Estimates, from a fitted model

# ML-estimated highest phonon frequency [cm-1]
R3 Ni2SbBiO6 | 685
Ag₂C₄N₄Zn (P6₂22, #180) | 2075
I-42d Bi2BaO4 | 635
AlH₄N₃ | 3420
H₇SClO₁₀ | 3428
Cs15Si4 | 186
SrSO₃ (strontium sulfite) | 1037
YSiO₃Cl | 969
Li₂HfO₃ (lithium hafnate) | 679
NdScSe₃ | 256
AuLaN | 537
Rb₂NaMn(CO)₆ (P2₁/c, #14) | 1860
Zr₅NbC₆ | 620
La₂ICN₃ | 1727
Na₃Be₆VZn₃Se₁₃ | 544
Sr₂KIO₆ | 719
PH₄BrO₄ | 3374
Ca₂Mn₃S₂ | 320
Sc₄GaN₃ | 560
SrLa2Tl2TeO10 | 696
K₂SrMo₂O₈ | 912
EuH₆Al₃C₆N₆O₃ (P6₃/mcm, #193) | 2955
BaSbRu | 224
CsLaSe₂ | 160